Estimated by a model fitted to DFT

compound  space group  case  method  remark  result
zinc-blende GaAs  -  P_Ga substitutional defect as a nearest neighbour of an extra N atom between lattice sites  estimated HSE06  -  binding energy (positive if they attract) (P_Ga(+2) + N_i(-1) → P_Ga–N_i(+1)) 1.52 eV
ZnSe  F-43m  In(i) carrying total charge +1, zinc-blende  ML-HSE06  -  energy barrier for diffusion (excluding formation) 0.97 eV
β-Ga2O3  C2/m  1NN complex of the H interstitial with the Mo_Ga substitutional defect  estimated HSE06  shallow levels aren't counted  energy of the +3/+2 transition above the valence band top 1.67 eV
quartz-type GeO2  -  first-neighbour pair formed by substitutional F on the O site and an extra Li atom between lattice sites  surrogate HSE06  -  binding energy (positive if they attract) (Fermi level at the conduction band's bottom) 0.62 eV
silicon  -  N_i-Si_i pair  estimated HSE06  -  binding energy (positive if they attract) (N_i(0) + Si_i(+1) → N_i–Si_i(+1)) 3.5 eV
3C-SiC  F-43m  P at a site normally held by Si in the first coordination shell of a single Ge atom replacing Si  ML-estimated HSE06  -  binding energy when E_F lies at the valence band's top -0.01 eV
ZnTe  -  Zr_Zn with a neighbouring V_Zn in charge state -2, zinc-blende  ML-predicted r2SCAN  -  kinetic barrier to long-range diffusion 1.52 eV
wurtzite BeO  -  nearest-neighbour configuration of La occupying one Be site and an interstitial K atom  surrogate HSE06  -  binding energy (positive if they attract) (between neutral defects) 2.79 eV